Output of a DFT surrogate for materials that may not exist:

| formula | space group | theory | result |
|---|---|---|---|
| Pd3MoTe4 | P-43m | ML-r2SCAN+rVV10 | mean sound speed 1.36 km/s |
| ScAlTeO6 | P-31c | ML-r2SCAN shifted to the HSE06 gap | onset of direct absorption at 1 per μm 5.52 eV |